Task: estimate the ML-r²SCAN+rVV10 result for InGaAs₂ (001) [P-4m2] [zincblende (100)] deposited on ZnSiAs₂ (110) [I-42d], coincidence cell 2.
Answer: interface dipole barrier -0.4 eV

Q: What does ML-r²SCAN+rVV10 give for SiGe (110) [F-43m] deposited on PbTe (100) [Fm-3m]?
A: The interface dipole barrier is 0.8 eV.